Compound	Space group	System	Functional	Remark	Result
As1 Ba1 Mg1 P1 Ra1	P2/m	-	ML-GW (G0W0@r2SCAN)	-	predicted band gap 1.71 eV
Ba3 Pb3 S4 Se8 Si3	P-1	-	ML-r2SCAN, quasi-harmonic to first order	-	r²SCAN orientation-averaged coefficient of linear thermal expansion at room temperature 18.2 10⁻⁶/K
O8 Pd5 Zn1	P-1	-	ML-r²SCAN	-	predicted band gap 0.00 eV
Mg2 Na14 O9	R3	V(Na) defect, in the growth that favours it most	ML-r2SCAN with HSE06 band edges	further charges may be stable	defect formation energy with EF halfway between the VBM and CBM 0.50 eV
Ag4 F3 S1	P2/c	-	ML-r²SCAN	-	formation enthalpy -0.90 eV/atom
Na2Pd2In	Immm	-	ML-r2SCAN+rVV10	-	shear modulus G 20.6 GPa
Al2 O2 Y5	Imma	-	ML-r²SCAN	-	bulk modulus B0 76 GPa
Be1 Mg1 S4 Zn2 (102) surface	I-42m	-	ML-r²SCAN	-	valence band maximum below the vacuum level 6.50 eV